Machine-learning estimates, not calculations

Compound  Symmetry  Case  Method  Result
alpha-Al2O3  R-3c  Ca on Al's site next to Li on Al's site  surrogate hybrid DFT (HSE06)  pairing energy (EF = Ev + Eg/2, energy released on pairing) -0.82 eV
HfO2  Pca21  Re on Hf's site next to Sr on Hf's site  estimated hybrid DFT (HSE06)  pairing energy (Re_Hf[+1] + Sr_Hf[-2] -> (Re_Hf–Sr_Hf)[-1], energy released on pairing) 0.54 eV